These calculated values have been blurred a little, so none is exact.

We consider diffusion of O-site F via O vacancies in rutile titanium dioxide (q=+3) (remark: The guest and the vacancy have formal charges of one sign, so they may repel, and be kept together only by the definition), for which the approximate r2SCAN meta-GGA migration energy (Em) for three-dimensional transport is about 1.47 eV.
For the migration energy (Em) for three-dimensional transport for Ni migration by the interstitial mechanism in GaAs (F-43m, zinc-blende, charge +1, unpaired electrons: 1), the approximate r2SCAN meta-GGA value is 0.31 eV.
Note on S migration by the vacancy mechanism in GaAs (F-43m, zinc-blende, on As's site, paired with a vacancy of As, charge +2) (remark: The guest and the vacancy have formal charges of one sign, so they may repel, and be kept together only by the definition): migration energy (Em) for three-dimensional transport with approximate r2SCAN meta-GGA is about 2.32 eV.
The approximate HSE06 hybrid DFT result for the migration energy (Em) for three-dimensional transport of diffusion of Cd-site Sc via Cd vacancies in zinc-blende cadmium telluride (q=-1) is about 1.03 eV.
Within the approximate HSE06 hybrid DFT approximation, the migration energy (Em) for three-dimensional transport for B migration by the interstitial mechanism in Si (Fd-3m, diamond-cubic, charge +1) takes the value about 0.95 eV.
The short answer is that the approximate HSE06 hybrid DFT migration energy (Em) for three-dimensional transport for Y migration by the vacancy mechanism in BAs (F-43m, zinc-blende, on B's site, paired with a vacancy of B, charge -3) (remark: In r2SCAN the search met a form with two or more host atoms on other elements' sites, 1.8 eV under the path's top) is about 4.1 eV.
Applied to Co migration by the interstitial mechanism in AlN (P63mc, wurtzite, charge 0, unpaired electrons: 1) (remark: The lowest form's or the saddle's largest moves, in the smaller cell and then in HSE06, add up to over 0.8 Å, so HSE06's value is less sure), approximate HSE06 hybrid DFT gives the barrier to migration along the (0 0 1) plane as 0.88 eV.
The migration barrier along [0 1 0] for Ga migration by the interstitial mechanism in YF3 (Pnma, orthorhombic, charge +3), according to approximate r2SCAN meta-GGA, is about 2.35 eV.
Density functional theory with approximate r2SCAN meta-GGA puts the barrier to migration along the (0 0 1) plane for diffusion of Be-site Na via Be vacancies in wurtzite beryllium oxide (q=-3) (remark: The guest and the vacancy have formal charges of one sign, so they may repel, and be kept together only by the definition) at about 1.91 eV.
System: diffusion of O-site S via O vacancies in α-quartz silica (q=0) (remark: At the highest saddle the closed shell isn't the lowest electronic state); functional: approximate r2SCAN meta-GGA; migration barrier along [0 0 1]: 4.8 eV.
Result for N diffusing interstitially in bulk 2H-tungsten diselenide (q=-1), approximate HSE06 hybrid DFT level, barrier to migration along the (0 0 1) plane: 2.66 eV.
The short answer is that the approximate r2SCAN meta-GGA migration energy (Em) for three-dimensional transport for Ge diffusing interstitially in cuprite cuprous oxide (q=+2) is 0.24 eV.
